Rough figures, taken from calculations and perturbed at random

approximate HSE06 predicts that a vacancy of O next to a vacancy of Sn in rutile SnO2 (remark: v_O–v_Sn can rearrange into a lower defect; v_Sn can rearrange into a lower defect) has a stabilization energy of the pair in v_O(+1) + v_Sn(-3) → v_O–v_Sn(-2) of 4.75 eV.

approximate HSE06 gives the nearest-neighbour pair of the N_O substitutional defect and a single Mg atom replacing Sc in cubic Sc2O3 (Ia-3) a complex binding energy, Mg_Sc(-1) + N_O(+4) → Mg_Sc–N_O(+3) of 1.81 eV.

approximate HSE06 gives the C-on-N substitution and O occupying one N site side by side in bulk hexagonal BN a stabilization energy of the pair in C_N(0) + O_N(+1) → C_N–O_N(+1) of 0.12 eV.

approximate HSE06 gives the first-neighbour pair formed by the Be_Al substitutional defect and Zr substituting for Al in wurtzite AlN a binding energy (positive if they attract) (Be_Al(0) + Zr_Al(+1) → Be_Al–Zr_Al(+1)) of 0.49 eV.

approximate HSE06 gives the nearest-neighbour configuration of one Ga atom in place of a host Zr atom and Si occupying one Zr site in monoclinic ZrO2 (P21/c) a stabilization energy of the pair in Ga_Zr(-1) + Si_Zr(0) → Ga_Zr–Si_Zr(-1) of 0.7 eV.

approximate HSE06 predicts that the S_O-Ta_Hf complex in monoclinic HfO2 (P21/c) (remark: the host may rearrange around S_O–Ta_Hf(+7); S_O–Ta_Hf(+7) may not be converged; the host may rearrange around S_O(+6); S_O(+6) may not be converged; a level of S_O–Ta_Hf may be missing) has a pair binding energy at total charge +7 of -1.27 eV.

approximate HSE06 gives the Pt_Si-Zn_Si pair in silicon a binding energy (positive if they attract) (Pt_Si(0) + Zn_Si(-1) → Pt_Si–Zn_Si(-1)) of 0.81 eV.

approximate HSE06 gives the first-neighbour pair formed by the O_F substitutional defect and a vacancy on the F sublattice in fluorite CaF2 (remark: the host may rearrange around O_F–v_F(+2); the host may rearrange around O_F(+2)) a binding energy (positive if they attract) (Fermi level at the host's own trapped hole's level) of -0.85 eV.

approximate HSE06 predicts that the La_Zr-V_O complex in HfZrO4 (Pc) (an ordered alloy) has an association energy for La_Zr(-1) + v_O(-2) → La_Zr–v_O(-3) of 0.37 eV.

approximate HSE06 gives a complex of Al occupying one Zn site and the V_Zn defect at nearest-neighbour separation in zinc-blende ZnS a neutral binding energy of 3.2 eV.

approximate HSE06 gives C on O's site next to F on O's site in β-Ga2O3 (remark: C_O–F_O(+6) may not be converged; C_O(+5) may not be converged) a reaction energy gain for C_O(+5) + F_O(+1) → C_O–F_O(+6) of -1.32 eV.

approximate HSE06 gives Cl on S's site next to Re on Mo's site in 2H-MoS2 (P63/mmc) (remark: the donor level of Re_Mo is probably too deep) a fixed-charge binding energy for Cl_S(0) + Re_Mo(0) → Cl_S–Re_Mo(0) of 0.69 eV.

approximate HSE06 gives a complex of Be in place of one Ga atom and Cd in place of one Ga atom in wurtzite GaN (remark: the host may rearrange around Be_Ga–Cd_Ga(+1)) a fixed-charge binding energy (q = +1) of 1.07 eV.

approximate HSE06 predicts that substitutional carbon on the nitrogen sublattice paired with a phosphorus atom occupying a silicon site in β-Si3N4 has a binding energy (positive if they attract) (C_N(-1) + P_Si(-1) → C_N–P_Si(-2)) of -0.49 eV.

approximate HSE06 predicts that Cu on Zn's site next to Ga on Zn's site in zincite (ZnO) has a binding energy for E_F pinned at mid-gap of 0.07 eV.

approximate HSE06 predicts that Ga replacing an Al atom next to a vacancy on the O site in theta-Al2O3 (remark: Ga_Al–v_O(+2) has rearranged away from the named sites) has a pair binding energy (Ga_Al(0) + v_O(+2) → Ga_Al–v_O(+2)) of 0.26 eV.